Estimates for ideal, clean interfaces

Formula & Method & Remark & Work of separation [J/m^2] \\
\hline
Fe(110) [Im-3m]/CaNb2O4(100) [Pbcm] interface & surrogate r2SCAN+rVV10 & this method failed a lab check: work of separation & 2 \\
Fd-3m YNi2(100) on Fm-3m ScB12(100) & surrogate r2SCAN+rVV10 & - & 4.17 \\
SrTl(111) [Pm-3m]/Ta2O5(100) [C2/c] interface & surrogate r2SCAN+rVV10 & this method failed a lab check: work of separation & 1.33 \\
TeO3(01-12) [R-3c]/GaF3(01-12) [R-3c] interface & surrogate r2SCAN+rVV10 & - & 2.28 \\